None of the values below was calculated or measured; each is a machine-learned estimate of what the named method would yield. Some random noise has been added.

The ML-HSE prediction for the E_bind (neutral defects, positive = bound) of a pair made of a substitutional boron impurity at the nitrogen site and cobalt at an interstitial site in sinoite (disilicon dinitride oxide) is 5.4 eV.
For the relaxed work of separation (impurity left on the energetically preferred surface) for the interface between Ta(110) and In2O3(110) (bixbyite structure) containing 6.9e14 B atoms per square centimetre (remark: this method failed a lab check: a work of adhesion's change between two substrates), the ML-r2SCAN+rVV10 value is 2.7 J m⁻².
For the Sr_Si-Co_Si associate in zinc-blende Si0.5Ge0.5 (ordered mixed crystal), we find the ML-HSE E_bind (energy cost of separating the pair) for neutral defects to be about 0.9 eV.
For a defect pair of a vanadium dopant on a germanium site and an interstitial silver atom in zinc-blende Si₀.₅Ge₀.₅ (F4̄3m, No. 216, ordered mixed crystal), ML-HSE gives the pair binding energy (neutral defects, isolated defects minus complex) as 2.0 eV.
Applied to Re on Si's site next to Re on Si's site in diamond cubic Si (Fd-3m), ML-HSE gives the binding energy E_b (isolated defects minus complex) for neutral defects as 1.7 eV.
Within ML-r²SCAN, the best-site segregation energy (interface minus semiconductor interior) for the ErAu/SiGe(110) heterointerface hosting an extra Hf atom between lattice sites (remark: an idealized interface) comes to about -2.8 eV.
The value we adopt for the ML-HSE pair binding energy for neutral pair from neutral constituents (positive = bound) of the (Sc_{Zn}–Sn_{Zn}) defect complex in ZnTe is 0.8 eV.
Entry for an interstitial Pd atom at the buried interface of Rh2Ge-covered SiGe(001) (remark: an idealized interface): ML-r²SCAN dopant segregation energy (best interface site relative to the semiconductor interior, negative if the interface is preferred) = -1.79 eV.
The ML-r2SCAN+rVV10 value of the relaxed separation energy per unit area for Mg(0001) on ZrC(001) (rock salt type) with 5.8e14 atoms/cm² of Ti between them (remark: this method has passed no lab check, and failed one on pairs that react) is 1.6 J m⁻².
For a vacancy of In next to interstitial Na in bixbyite In2O3 (Ia-3), the ML-HSE binding energy (positive if they attract) (between neutral defects) is 4.39 eV.
Checked the ML-HSE neutral complex binding energy for the first-neighbour pair formed by an extra Pd atom on the monolayer and an added F atom on top of the layer in MoSe2 monolayer and got about 2.58 eV.
The binding energy of the complex (neutral defects, energy cost of separating the pair) for the Re–Pd complex (Re_{Si}–Pd_{i}) in diamond cubic Si, according to ML-HSE, is 2.08 eV.
The table lists the ML-r²SCAN minimum segregation energy (interface minus semiconductor interior, at the most favourable site) for an interface between a-ScTaO4 and Si(001) containing the vanadium interstitial (remark: an idealized interface; a learned potential made the glass) as about -1.4 eV.
Going by ML-r²SCAN, the relaxed work of separation (impurity left on the energetically preferred surface) for the Sb(0001)/Zr-terminated ZrB2(0001) (aluminium diboride type) stack with Cl at 13.5 atoms per nm² between the layers (remark: not checked against measurements) should be about 0.66 J m⁻².
Evaluating the interface segregation energy (lowest-energy interface site minus semiconductor bulk site) for an interface between Yb3Ge5 and SiGe(001) containing one Ag atom in an interstitial position (remark: an idealized interface) with ML-r²SCAN gives -2.5 eV.
Here the work of adhesion (energy per area to part the interface into relaxed surfaces, leaving the impurity where the energy is lower) for the Al(111)/Nb-terminated NbB2(0001) (aluminium diboride type) boundary decorated with 10.3 atoms of F per square nanometre (remark: not checked against measurements) is given by ML-r²SCAN as 0.53 J m⁻².
For a P atom occupying a Ge lattice site neighboring the Pd interstitial in zincblende SiGe (F-43m, No. 216, an ordered alloy), we find the ML-HSE pair binding energy (neutral defects, positive = bound) to be 0.9 eV.
For the interfacial work of separation (both surfaces relaxed, impurity retained by the one that binds it more strongly) of Cr(110) bonded to TiB(210) (FeB type) with F at 7.7 atoms per nm² in between (remark: this method has passed no lab check, and failed one on pairs that react), ML-r2SCAN+rVV10 yields 1.6 J m⁻².
